Machine-learning estimates, not calculations

| Crystal | Symmetry | Case | Theory | Remark | Result |
|---|---|---|---|---|---|
| Ag | Fm$\bar{3}$m, #225 | He diffusing interstitially, fcc | ML-estimated r2SCAN | - | migration barrier 0.12 eV |
| ZnS | F-43m | Nb migration by the interstitial mechanism, zinc-blende, charge +1 | ML-estimated r2SCAN | - | migration barrier 1.16 eV |
| zinc-blende GaAs | F$\bar{4}$3m, #216 | B-Li pair ($\mathrm{B_{Ga}}$–$\mathrm{Li_{Ga}}$) | ML-estimated HSE06 | - | pairing energy for E$_F$ at the VBM (energy released on pairing) 0.14 eV |
| monoclinic ZrO$_2$ | - | S-Y pair ($\mathrm{S_{O}}$–$\mathrm{Y_{Zr}}$) | ML-HSE06 | - | pairing energy for $\mathrm{S_{O}}$[2+] + $\mathrm{Y_{Zr}}$[-] ⇌ ($\mathrm{S_{O}}$–$\mathrm{Y_{Zr}}$)[+] (energy released on pairing) 0.62 eV |
| corundum (Al$_2$O$_3$) | - | C-Se pair ($\mathrm{C_{Al}}$–$\mathrm{Se_{O}}$) | ML-predicted HSE06 | - | pairing energy for $\mathrm{C_{Al}}$[-] + $\mathrm{Se_{O}}$[0] ⇌ ($\mathrm{C_{Al}}$–$\mathrm{Se_{O}}$)[-] (energy released on pairing) 1.84 eV |
| ferroelectric orthorhombic HfO$_2$ | - | Sc-F pair ($\mathrm{Sc_{Hf}}$–$\mathrm{F_{i}}$) | ML-predicted HSE06 | shallow levels aren't counted | (0/-) defect level above the top of the valence band 1.45 eV |
| rutile TiO2 | P42/mnm | Y on Ti's site next to interstitial Ni | ML-HSE06 | - | pairing energy for Fermi level at the host's own trapped hole's level (energy released on pairing) 0.04 eV |
| Cu | Fm-3m | Se migration by the vacancy mechanism, fcc, on Cu's site, paired with a vacancy of Cu | estimated r2SCAN | - | migration barrier 0.79 eV |
| hafnon (HfSiO$_4$) | - | C-F pair ($\mathrm{C_{O}}$–$\mathrm{F_{O}}$) | ML-estimated HSE06 | - | pairing energy for $\mathrm{C_{O}}$[0] + $\mathrm{F_{O}}$[+] ⇌ ($\mathrm{C_{O}}$–$\mathrm{F_{O}}$)[+] (energy released on pairing) 0.52 eV |
| ZB InP | - | F-Mg pair ($\mathrm{F_{P}}$–$\mathrm{Mg_{In}}$) | ML-estimated HSE06 | - | pairing energy for $\mathrm{F_{P}}$[0] + $\mathrm{Mg_{In}}$[-] ⇌ ($\mathrm{F_{P}}$–$\mathrm{Mg_{In}}$)[-] (energy released on pairing) 0.69 eV |
| α-BeO | - | Ga-Li pair ($\mathrm{Ga_{O}}$–$\mathrm{Li_{i}}$) | ML-estimated HSE06 | - | pairing energy for E$_F$ at midgap (energy released on pairing) 1.58 eV |
| 3C-SiC | F-43m | B on C's site next to Ni on C's site | ML-estimated HSE06 | - | pairing energy for E$_F$ at midgap (energy released on pairing) 1.01 eV |
| hexagonal GaN | - | Ga-Ga pair ($\mathrm{Ga_{i}}$–$\mathrm{Ga_{i}}$) | estimated HSE06 | shallow levels aren't counted | (2+/+) defect level above the top of the valence band 2.78 eV |
| ZrHfO$_4$ | Pc, #7 | Mn-Na pair ($\mathrm{Mn_{Hf}}$–$\mathrm{Na_{Zr}}$), chemically ordered alloy | ML-predicted HSE06 | shallow levels aren't counted | (5-/6-) defect level above the top of the valence band 5.29 eV |
| hexagonal La$_2$O$_3$ | - | Re-Sr pair ($\mathrm{Re_{La}}$–$\mathrm{Sr_{La}}$) | surrogate HSE06 | shallow levels aren't counted | (+/0) defect level above the top of the valence band 3.29 eV |
| α-quartz SiO$_2$ | - | F-Si pair ($\mathrm{F_{i}}$–$\mathrm{Si_{i}}$) | ML-estimated HSE06 | - | pairing energy for $\mathrm{F_{i}}$[-] + $\mathrm{Si_{i}}$[-] ⇌ ($\mathrm{F_{i}}$–$\mathrm{Si_{i}}$)[2-] (energy released on pairing) -0.32 eV |
| argutite (GeO$_2$) | - | Cu-Fe pair ($\mathrm{Cu_{i}}$–$\mathrm{Fe_{i}}$) | ML-predicted HSE06 | - | pairing energy for $\mathrm{Cu_{i}}$[+] + $\mathrm{Fe_{i}}$[+] ⇌ ($\mathrm{Cu_{i}}$–$\mathrm{Fe_{i}}$)[2+] (energy released on pairing) 0.14 eV |
| rhombohedral AlLaO$_3$ | - | Se-Sn pair ($\mathrm{Se_{O}}$–$\mathrm{Sn_{La}}$) | surrogate HSE06 | - | pairing energy for $\mathrm{Se_{O}}$[2+] + $\mathrm{Sn_{La}}$[+] ⇌ ($\mathrm{Se_{O}}$–$\mathrm{Sn_{La}}$)[3+] (energy released on pairing) 0.51 eV |
| beta-Ga$_2$O$_3$ | - | Re-Co pair ($\mathrm{Re_{Ga}}$–$\mathrm{Co_{i}}$) | ML-HSE06 | shallow levels aren't counted | (4+/3+) defect level above the top of the valence band 1.69 eV |
| diamond cubic Si | Fd-3m | interstitial Fe next to interstitial N | ML-predicted HSE06 | shallow levels aren't counted | (+/0) defect level above the top of the valence band 0.55 eV |
| CoSi$_2$ | Fm$\bar{3}$m, #225 | I–vacancy pair moving on the Si sublattice, fluorite-type | ML-predicted r2SCAN | - | migration barrier 2.11 eV |
| bixbyite In$_2$O$_3$ | Ia$\bar{3}$, #206 | Hf-S pair ($\mathrm{Hf_{In}}$–$\mathrm{S_{O}}$) | ML-estimated HSE06 | - | pairing energy for neutral pair from neutral constituents (energy released on pairing) -0.27 eV |
| TaLiO$_3$ | R3c, #161 | As diffusing interstitially, rhombohedral, triply positive | estimated HSE06 | - | migration barrier 1.9 eV |
| CdTe | F$\bar{4}$3m, #216 | Si–vacancy pair moving on the Te sublattice, zinc-blende, doubly positive | ML-HSE06 | - | migration barrier 1.13 eV |
| β-Si$_3$N$_4$ | - | Na-Re pair ($\mathrm{Na_{Si}}$–$\mathrm{Re_{Si}}$) | surrogate HSE06 | - | pairing energy for $\mathrm{Na_{Si}}$[0] + $\mathrm{Re_{Si}}$[2+] ⇌ ($\mathrm{Na_{Si}}$–$\mathrm{Re_{Si}}$)[2+] (energy released on pairing) 0.96 eV |
| rutile SnO$_2$ | - | Br-Ni pair ($\mathrm{Br_{O}}$–$\mathrm{Ni_{i}}$) | ML-estimated HSE06 | shallow levels aren't counted | (3+/2+) defect level above the top of the valence band 1.56 eV |
| hexagonal BN | - | Ba-H pair ($\mathrm{Ba_{B}}$–$\mathrm{H_{i}}$) | ML-predicted HSE06 | shallow levels aren't counted | (+/0) defect level above the top of the valence band 1.04 eV |
| BAs | F-43m | C migration by the interstitial mechanism, zinc-blende, charge -1 | ML-estimated HSE06 | - | migration barrier 1.3 eV |
| fluorite CaF$_2$ | - | In-vacancy pair ($\mathrm{In_{Ca}}$–$\mathrm{V_{Ca}}$) | ML-predicted HSE06 | - | pairing energy for E$_F$ at the CBM (energy released on pairing) -0.63 eV |
| WSe$_2$ | P6$_3$/mmc, #194 | vanadium diffusing interstitially, bulk 2H, doubly positive | ML-estimated r2SCAN | - | migration barrier 1.52 eV |
| ZnO | P63mc | P migration by the interstitial mechanism, wurtzite, charge +1 | ML-estimated HSE06 | - | migration barrier 1.43 eV |
| zinc-blende SiGe | F-43m | Pd on Si's site next to Se on Si's site, an ordered alloy | estimated HSE06 | - | pairing energy for $\mathrm{Pd_{Si}}$[0] + $\mathrm{Se_{Si}}$[2+] ⇌ ($\mathrm{Pd_{Si}}$–$\mathrm{Se_{Si}}$)[2+] (energy released on pairing) 0.19 eV |